Approximate values from a learned model for known or invented materials (not first-principles results).

Q: What does ML-r²SCAN give for Sc2Ni2Au (P4/mbm)?
A: The elastic constant (C44) is 45.1 GPa.

Task: estimate the ML-r²SCAN result for Ga1 Pt1 Sc1 Ta1 (P6₃mc).
Answer: elastic constant (C44) 61.2 GPa